# Machine-learning estimates for known or invented materials (not simulated directly)

| Crystal | Symmetry | Functional | Modulus of the electron spin polarization P(EF) [%] |
|---|---|---|---|
| triclinic Ga2 Ni4 U3 | P-1 | ML-DFT-r2SCAN | 1.1 |